Machine-learned estimates follow: all values approximate what the named method would give, and none is a calculation or measurement. Some random noise has been added.

Q: What is the ML-estimated r2SCAN+rVV10 separation energy per unit area (after relaxation, impurity kept on the side that minimizes the energy) for the Pt(111)-on-VN(001) (rock salt structure) interface carrying 9.8 N atoms per square nanometre (remark: this method has passed no lab check, and failed one on pairs that react)? A: about 1.33 J/m².
The ML-estimated r2SCAN prediction for the relaxed separation energy per unit area of the CuAu(101)/B-ended aluminium diboride-type NbB2(0001) junction incorporating Mn at a dose of 1.2e15 cm^-2 (remark: not checked against measurements) is about 2.9 J/m2.
Q: What is the ML-estimated r2SCAN+rVV10 work of separation for a layer of Rh(111) on a substrate of Ga2O3(100) (β-gallia structure) with Cr at 7.6 atoms per nm² sandwiched between them (remark: this method failed a lab check: a work of adhesion's change between two substrates)? A: 2.3 J/m2.
In the case of Cr(110) on ZrN(110) (rock salt structure) with 2.3 Ti atoms per square nanometre between them (remark: not checked against measurements), the relaxed interfacial work of separation from ML-estimated r2SCAN is 3.4 J/m².
As for the Rh(111)/corundum-type Al2O3(0001) junction incorporating O at 0.62 monolayer coverage (remark: not checked against measurements), the interfacial work of separation (both surfaces relaxed, impurity retained by the one that binds it more strongly) with ML-estimated r2SCAN comes out at 0.7 J/m2.
With ML-estimated r2SCAN, the relaxed work of separation (cost per unit area of detaching the film, with the impurity on the more favourable face) for the interface between Ni(111) and zircon-type HfSiO4(100) containing H impurities at 2.6e14 cm⁻² (remark: not checked against measurements) is 0.7 J/m².
Next is Sb(0001) bonded to B-ended aluminium diboride-type ZrB2(0001) with 1.29 ML of Cl in between (remark: not checked against measurements), where ML-estimated r2SCAN puts the interfacial work of separation (both surfaces relaxed, impurity retained by the one that binds it more strongly) at 0.2 J/m².
In ML-estimated r2SCAN+rVV10, the work of separation associated with Bi(0001) in contact with YB6(111) (calcium hexaboride structure) across an interface containing B at a dose of 7.8e14 cm^-2 (remark: this method has passed no lab check, and failed one on pairs that react) is 0.6 J/m2.
The interfacial work of separation (both surfaces relaxed, impurity retained by the one that binds it more strongly) that ML-estimated r2SCAN assigns to an interface holding 13.9 atoms/nm² of S between Pt(001) and tetragonal zirconia-type ZrO2(001) (remark: not checked against measurements) is about 0.2 J/m2.
The value we adopt for the ML-estimated r2SCAN+rVV10 relaxed work of adhesion of a layer of Sc(0001) on a substrate of VB(101) (CrB structure) with S at 3.0 atoms per nm² sandwiched between them (remark: this method has passed no lab check, and failed one on pairs that react) is 3.80 J/m2.
Our ML-estimated r2SCAN estimate of the work of separation after relaxation for a layer of TiN(001) on a substrate of sinoite-type Si2N2O(110) with 7.1e14 atoms/cm² of S sandwiched between them (remark: not checked against measurements) is 0.3 J/m².
